Compound	Symmetry	Theory	ρλ [×10⁻¹⁶ Ω m²]
Hf12Si2GeAs9	Cmm2, orthorhombic	ML-DFT-r2SCAN	26.0
Fe3La2Ge5	C2/m, monoclinic	ML-DFT-r2SCAN	44.3
Ni6CoGa6Y2Ge	P4/nmm, tetragonal	ML-DFT-r2SCAN	13.3
Ni3MgGdB	Pmma, orthorhombic	ML-r²SCAN+rVV10	19.6
Ga6SiIr	P4/mmm, tetragonal	ML-DFT-r2SCAN	12.5
InSc8N4	C2/m, monoclinic	ML-DFT-r2SCAN	28.5
GaNb5P2	I4/mcm, tetragonal	ML-DFT-r2SCAN	15.1
FeMnGe4	I4/mcm	ML-DFT-r2SCAN	35.2
Y8Ti3Se4S4	Cm	ML-DFT-r2SCAN	48.5
AlNiV	I4mm, tetragonal	ML-DFT-r2SCAN	12.5
Sn6PtBa2	P-3m1, trigonal	ML-DFT-r2SCAN	24.5
AgPd2Zr2	I4/mmm, tetragonal	ML-DFT-r2SCAN	15.3
CuPt6Fe5	Cmmm, orthorhombic	ML-DFT-r2SCAN	11.4
Y6Cr5Ni3Ge14Mo10	P1, triclinic	ML-DFT-r2SCAN	44.7
Mg2Y3La	P4/mmm, tetragonal	ML-DFT-r2SCAN	21.4
In3AsP2Au18	P4/mmm, tetragonal	ML-DFT-r2SCAN	15.4
Mg6Zr2Sn	P42/mnm	ML-DFT-r2SCAN	24.1
Rh5IrHf6	Cmmm, orthorhombic	ML-DFT-r2SCAN	8.8
InWTi4	P4/mmm, tetragonal	ML-DFT-r2SCAN	14.9
Ti5GeB2WN4	I-43m	ML-DFT-r2SCAN	17.0
AgNi4Sc	F-43m, cubic	ML-DFT-r2SCAN	12.3
Zr3C2Bi2	P-3m1, trigonal	ML-DFT-r2SCAN	17.4
Ir2CoMg6Hf6	P3m1, trigonal	ML-DFT-r2SCAN	24.4
Ni2Gd5Sb	Pc, monoclinic	ML-r²SCAN+rVV10	40.9
BaAg2Bi2	P4/nmm	ML-r²SCAN+rVV10	24.6
Hf21Cr3Pd4Pt3	Fm-3m	ML-DFT-r2SCAN	29.2
Fe19ZnMnB3	I-4m2, tetragonal	ML-DFT-r2SCAN	17.9
Mo2Ta2Nb	R-3m, rhombohedral	ML-DFT-r2SCAN	8.1
Ga3Mg4AuBa2	P-4m2, tetragonal	ML-DFT-r2SCAN	18.7
ZnNi2Zr	Fm-3m, cubic	ML-DFT-r2SCAN	8.8
AuAgMg2As2	Pm, monoclinic	ML-DFT-r2SCAN	244
Zr2BiO2	I4/mmm, tetragonal	ML-r²SCAN+rVV10	20.5